These calculated values have been blurred a little, so none is exact

formula; space group; case; method; remark; result
AlN; -; yttrium atom occupying an aluminum lattice site neighboring a scandium atom occupying an aluminum lattice site; approximate HSE06; -; (0/1-) defect level below the bottom of the conduction band -0.08 eV
cubic Y2O3; Ia-3, no. 206; yttrium vacancy defect neighboring a calcium atom occupying an yttrium lattice site; approximate HSE06; the host may rearrange around Ca_Y–v_Y(-1); (1-/3-) defect level below the bottom of the conduction band 3.23 eV